Formula	Symmetry	Theory	Valence spin splitting coefficient α [eV Å]
Sb3O7Br	P3m1	ML-r²SCAN + spin-orbit coupling	0.0854
Hf2MoO5 (hafnium molybdenum oxide)	#2	ML-r²SCAN + spin-orbit coupling	0.0000
Ba9Na7La7Al2Se26	#62	ML-r²SCAN + spin-orbit coupling	0.0000
RbBiSe2 (rubidium bismuth selenide)	#166	ML-r²SCAN + spin-orbit coupling	0.0000
Na4SiO4	#114	ML-r²SCAN + spin-orbit coupling	0.0100
C8H4F4P2O4	P-1	ML-r²SCAN + spin-orbit coupling	0.0000
CaPdSn2O6 (calcium palladium tin oxide)	#65	ML-r²SCAN + spin-orbit coupling	0.0000
CsHgNaTe2 (cesium mercury sodium telluride)	#67	ML-r²SCAN + spin-orbit coupling	0.0000
Sr(NO2)2	#68	ML-r²SCAN + spin-orbit coupling	0.0000
Cs2Rb2YTlNiF14	Cc	ML-r²SCAN + spin-orbit coupling	0.0658
C5H5AgP2O2	#14	ML-r²SCAN + spin-orbit coupling	0.0000
Pr2HfS5	Pnma	ML-r²SCAN + spin-orbit coupling	0.0000
PH3SeO4F6	#25	ML-r²SCAN + spin-orbit coupling	0.0635
S13H19Cl2NTi	#2	ML-r²SCAN + spin-orbit coupling	0.0000
C26H30N8NiCu4	#2	ML-r²SCAN + spin-orbit coupling	0.0000
PdSeCl2	#2	ML-r²SCAN + spin-orbit coupling	0.0000